{"formula": "HfNi gate electrode on HfO2", "xc": "ML-r²SCAN", "remark": "a learned potential made the glass", "unrelaxed work of separation [J/m²]": 3.5}